Approximate values from a learned model for possibly hypothetical materials (not calculations).

When MnPbICl3 in Cmcm is calculated with ML-r2SCAN+rVV10, the electron effective mass is 1.0 electron masses.
When Na2Li3Fe5O10 in Pna21 is calculated with ML-hybrid DFT (HSE06), the predicted band gap is 4.1 eV.
We ran ML-r2SCAN with HSE06 band edges on N on the S site (N_S) in Ca3SeS2 in No. 164 (in the growth limit that most favours this defect) (remark: further charges may be stable) and found that its formation energy with Fermi level in mid gap is 1.3 eV.
When Ti2CCl2/ML MoSi2N4 is calculated with ML-r2SCAN+rVV10 with HSE06 band edges (remark: this method failed a lab check), the electron barrier is 1.4 eV.
When the (130) surface of NaPH2Se2 in No. 12 is calculated with ML-r2SCAN+rVV10, the surface energy is 0.2 J/m².
When a ZnSeTe (Te fraction 0.375)/InP heterostructure, strained to InP (001) is calculated with ML-HSE06 with spin–orbit coupling (remark: this method failed a lab check), the hole barrier from the first layer into the second is 0.1 eV.
When trigonal La2O3(0001) on an orthorhombic BaZnOS(001) substrate, coincidence cell 2 is calculated with ML-r2SCAN+rVV10 (remark: this method failed a lab check), the work of separation is 0.8 J/m².
When PbSnO3/LaAl0.25In0.75O3 on KNbO3(001) is calculated with an ML model of a dielectric-dependent hybrid with spin–orbit coupling (remark: this method failed a lab check), the hole barrier from the first layer into the second is 0.3 eV.
We ran ML-hybrid DFT (HSE06) on C2H18F6N8O2Si in P-1 and found that its predicted band gap is 6.7 eV.
We ran ML-DFT (r2SCAN) on LaRhCuGa2 in No. 129 and found that its formation energy is -0.7 eV per atom.
We ran ML-r2SCAN+rVV10 on the Al(111)/B-ended VB2(0001) interface (remark: this method failed a lab check) and found that its work of separation is 2.8 J/m².
We ran ML-DFT (r2SCAN) on amorphous Ta0.62Te0.2Si0.18O2.31 (remark: a learned potential made the glass) and found that its static dielectric constant is 15.